Estimated by a model fitted to DFT

beta-Ga2O3 (C2/m), Na substituting for Ga in the first coordination shell of substitutional Li on the Ga site; ML-HSE06 (remark: shallow levels aren't counted); transition level above valence band (+1/0) 0.88 eV
polar orthorhombic HfO2, Re substituting for Hf paired with the Mg_Hf substitutional defect at nearest-neighbour distance; ML-predicted HSE06 (remark: shallow levels aren't counted); -5/-6 thermodynamic level (from VBM) 5.82 eV